Estimates, from a fitted model

# ML-estimated band gap [eV]; ML-estimated Debye temperature θ_D [K]; ML-estimated modulus of rigidity [GPa]; ML-estimated melting temperature [kelvin]
S2.64Te3.36IrBr3 1.37, 152, 12.0, 690
MgAgP 0.84, 324, 39.0, 1400
TlCu2TeS6 1.51, 221, 17.4, 770
LiPrSe2 2.39, 246, 25.7, 1600
NiBiSe2S 0.29, 199, 24.5, 990
Mg0.8Sn0.2O 3.85, 594, 78, 1900
Cs0.75Ag0.25CoO2.06 1.11, 240, 19.0, 1300
LiTi2.4Cr0.6Se6 0.22, 257, 28.4, 1300
CoSnCl6 (R-3) 2.78, 207, 11.7, 630
HfNiSe3 0.53, 220, 28.2, 1500
Al0.92Ga0.08TlSiO4 4.73, 347, 32.2, 1400
KNd(SiO3)2 6.37, 432, 38.1, 1600
Yb0.25Dy0.75AgO2 3.26, 281, 37.9, 2000
Bi2Se0.51S2.49 0.84, 189, 20.8, 1000
Ag3HSe 0.99, 163, 15.0, 840
YCl7O22 7.00, 244, 9.0, 410